Estimates from a network trained on simulations for known or invented materials (not calculations):

ML-r²SCAN gives Sc8Ac [P-62m, #189] an incompressibility of 48.7 GPa.